# Properties predicted by machine learning (not simulated directly)

When the (100) surface of TmHf8V2B2P4C8 (Cmm2) is calculated with ML-r²SCAN, the vacuum work function is 4.06 eV.

We ran ML-r2SCAN on a learned potential's paths on U migration by the vacancy mechanism in Tl3Mg2US6 (C2/m) (charge: 1, path: the easiest) and found that its migration barrier Em is 2.07 eV.

We ran ML-r2SCAN+U+rVV10 on lizardite-1T (Mg₃Si₂O₅(OH)₄) and found that its electron band mass is 0.49 m0.

When the (110) surface of TlAlS2 (C2/c) is calculated with ML-r2SCAN+rVV10, the γ_surf is 0.25 J/m².

When Se₅₂Sb₃₁S₁₇ glass is calculated with ML-r2SCAN with HSE06's shift (remark: a learned potential made the glass; this method failed a lab check), the predicted Tauc optical gap is 1.29 eV.

When Gd₃Ta₂Nb₄O₁₂ (R32, no. 155) is calculated with ML-r2SCAN+U, the rigidity modulus is 87 GPa.

When a-Lu₂Hf₂O₇ on top of GaN is calculated with ML-r2SCAN with hybrid band edges (remark: a learned potential made the glass; this method failed a lab check), the conduction-edge offset (Lu₂Hf₂O₇ relative to GaN) is 1.71 eV.

When a crystalline Mo₃ScN₄ electrode on a-ZrO₂, with 7 interfacial O atoms per nm² is calculated with ML-r²SCAN (remark: a learned potential made the glass; this method failed a lab check), the eWF is 4.97 eV.

When a Cr vacancy (V_Cr) in Rb₃NaCr₂O₈ (P1̄, no. 2) (at the allowed chemical potentials that minimize its formation energy) is calculated with ML-r2SCAN with HSE06 band edges (remark: further charges may be stable), the energy of defect formation with the Fermi level at the gap centre is 3.50 eV.

We ran ML-r²SCAN on a Hf₄CuSi₄ contact to GaP(110) and found that its interfacial energy σ is 0.62 J/m².

We ran ML-HSE on KPbTiTaO₆ (R3m, no. 160) and found that its predicted energy gap is 3.52 eV.

When Sn₀.₄₉In₀.₂₇Zn₀.₂₄O₁.₆₂₅ glass is calculated with ML-r2SCAN+rVV10 (remark: a learned potential made the glass), the E is 116 GPa.